These calculated values have been blurred a little, so none is exact

We ran approximate HSE06 on a vacancy on the Si sublattice next to a P atom occupying a Si lattice site in HfSiO4 (space group No. 141) (remark: P_Si–v_Si(+1) can rearrange into a lower defect; P_Si–v_Si can rearrange into a lower defect) and found that its (+1/0) thermodynamic transition level above the valence band edge is 2.02 eV.

When H diffusing interstitially in rutile TiO2 (1+ charge state) is calculated with approximate r²SCAN (remark: The test that the top is a first-order saddle didn't settle), the E_mig along [0 0 1] is 0.66 eV.

We ran approximate HSE06 on a sulfur–molybdenum divacancy in molybdenite (MoS2) (space group No. 194) (remark: a lower state of v_Mo–v_S(-1) may be missing) and found that its (-1/-2) thermodynamic transition level above the valence band edge is 1.24 eV.

When In diffusing interstitially in zinc-blende BN (3+ charge state) is calculated with approximate r²SCAN (remark: In r2SCAN a form with the displaced host atom further from the guest, or the host further rearranged, lies up to 0.3 eV below the lowest compact form), the 3D migration barrier is 5.05 eV.